Surrogate-model predictions

α-quartz SiO2 (P3221), silicon-site hafnium paired with vanadium at an interstitial site / estimated HSE06 / binding energy (positive if they attract) (between neutral defects) 0.62 eV
monoclinic HfO2 (P21/c), hafnium-site molybdenum paired with carbon at an interstitial site (Mo_Hf–C_i) / estimated HSE06 / binding energy (positive if they attract) (Mo_Hf(+2) + C_i(+2) → Mo_Hf–C_i(+4)) 0.21 eV
diamond-cubic Ge, substitutional bismuth paired with a single vacancy (BiGe–VGe) / surrogate HSE06 / binding energy (positive if they attract) (Bi_Ge(+1) + v_Ge(-1) → Bi_Ge–v_Ge(0)) 1.33 eV
zinc-blende BN, boron-site silicon paired with potassium at an interstitial site (Si_B–K_i) / ML-HSE06 / binding energy (positive if they attract) (Fermi level at the conduction band's bottom) 1.78 eV
ZnGaInO4 (P2/m), zinc-site lithium paired with zinc-site manganese (LiZn–MnZn), chemically ordered alloy / estimated HSE06 / binding energy (positive if they attract) (between neutral defects) 1.08 eV
sinoite (Si2N2O), oxygen-on-nitrogen antisite defect paired with silicon-site antimony (ON–SbSi) / ML-predicted HSE06 / binding energy (positive if they attract) (between neutral defects) 4.06 eV
MgO (Fm-3m), interstitial N next to interstitial Ni / ML-estimated HSE06 / binding energy (positive if they attract) (between neutral defects) 2.22 eV
tetragonal SnO, tin-site lutetium paired with cobalt at an interstitial site (Lu_Sn–Co_i) / ML-estimated HSE06 / binding energy (positive if they attract) (Lu_Sn(-1) + Co_i(+2) → Lu_Sn–Co_i(+1)) 0.74 eV
alpha-Al2O3 (R-3c), Mn on Al's site next to Nb on Al's site / ML-estimated HSE06 / binding energy (positive if they attract) (Mn_Al(0) + Nb_Al(+2) → Mn_Al–Nb_Al(+2)) 0.33 eV
4H-SiC, silicon-site indium paired with carbon-site oxygen (InSi–OC) / ML-predicted HSE06 / binding energy (positive if they attract) (between neutral defects) 3.57 eV
zinc-blende GaSb (F-43m), Na on Ga's site next to interstitial vanadium (V, which isn't a vacancy) / ML-predicted HSE06 / binding energy (positive if they attract) (Na_Ga(-2) + vanadium_i(+1) → Na_Ga–vanadium_i(-1)) 0.78 eV
rutile GeO2, oxygen-site bromine paired with germanium-site lithium (BrO–LiGe) / surrogate HSE06 / binding energy (positive if they attract) (Br_O(+1) + Li_Ge(-1) → Br_O–Li_Ge(0)) 2.5 eV
cassiterite (SnO2), tin-site magnesium paired with tin-site magnesium (MgSn–MgSn) / ML-predicted HSE06 / binding energy (positive if they attract) (between neutral defects) 1.73 eV
β-Ga2O3, gallium-site calcium paired with gallium-site rhenium (CaGa–ReGa) / estimated HSE06 / binding energy (positive if they attract) (Fermi level at mid-gap) 0.93 eV
Cu2O (Pn-3m), copper-site sodium paired with hydrogen at an interstitial site (Na_Cu–H_i) / ML-HSE06 / binding energy (positive if they attract) (Na_Cu(0) + H_i(+1) → Na_Cu–H_i(+1)) 0.43 eV
zinc-blende ZnSe (F-43m), Ag on Zn's site next to In on Zn's site / surrogate HSE06 / binding energy (positive if they attract) (Ag_Zn(-1) + In_Zn(+1) → Ag_Zn–In_Zn(0)) 0.41 eV
cubic Sc2O3, oxygen-site sulfur paired with potassium at an interstitial site (S_O–K_i) / ML-predicted HSE06 / binding energy (positive if they attract) (S_O(0) + K_i(+1) → S_O–K_i(+1)) 0.2 eV
w-AlN, aluminum-site germanium paired with sodium at an interstitial site (Ge_Al–Na_i) / ML-estimated HSE06 / binding energy (positive if they attract) (between neutral defects) 2.42 eV
wurtzite GaN (P63mc), gallium-site magnesium paired with gallium-site molybdenum (MgGa–MoGa) / ML-predicted HSE06 / binding energy (positive if they attract) (between neutral defects) 2.93 eV
ZrHfO4 (Pc), hafnium-site copper paired with hafnium-site yttrium (CuHf–YHf), chemically ordered alloy / ML-HSE06 / binding energy (positive if they attract) (Fermi level at the host's own trapped hole's level) 0.9 eV
cubic Y2O3, yttrium-site calcium paired with yttrium-site gallium (CaY–GaY) / ML-predicted HSE06 / binding energy (positive if they attract) (between neutral defects) 0.58 eV
CuAu-I ordered InGaAs2 (P-4m2), Br on As's site next to Fe on In's site, an ordered alloy / ML-HSE06 / binding energy (positive if they attract) (Br_As(+2) + Fe_In(-1) → Br_As–Fe_In(+1)) 0.88 eV
diamond cubic Si (Fd-3m), copper at an interstitial site paired with nickel at an interstitial site (Cu_i–Ni_i) / surrogate HSE06 / binding energy (positive if they attract) (Fermi level at mid-gap) 0.12 eV
2H-WSe2 (P63/mmc), I on Se's site next to N on Se's site / ML-HSE06 / binding energy (positive if they attract) (Fermi level at mid-gap) 0.55 eV